Estimates, from a fitted model

Columns: ML-estimated formation energy [eV/atom]; ML-estimated Debye temperature [kelvin]
Ba1 Cl6 Mo1 Na4 O3: -2.10, 230
Co2 F2 O4 Ti1: -2.26, 486
Be1 H3 Na1: -0.21, 587
BaTe0.9Bi0.1: -1.89, 165
Ag1 Au1 Br4: -0.31, 121
Pr2FeO2: -2.39, 324
In1 Si1 Te6 Y1: -0.61, 172
Cs2 O4 Te1: -1.65, 172
Cl1 Li4 O12 V3 Zn3: -2.29, 431
BPt2 (I4/mmm): -0.20, 259
Mn1 Ni2 Pt1: -0.29, 350
Gd$_{0.96}$Tb$_{0.04}$CoO$_{2.968}$: -2.61, 475
Br1 F2 Li1 O1: -1.44, 241
C1 O8 Pb4 Se1: -1.25, 192
Cs4Br2O (I4/mmm): -1.68, 110
Cs1 Se1: -1.15, 123
Cr$_{0.63}$Ga$_{0.42}$Te: -0.41, 189
Ce1 Mo2: 0.00, 214
Cu1 I2: -0.23, 134
Al1 Br1: -0.88, 213
Dy5Sb3: -1.11, 224
Cl6 Er1 Rb3: -2.44, 165
Fe1 Mo3 Nb2 Sm1: -0.04, 300
Bi2 Br8 Cu1: -0.64, 118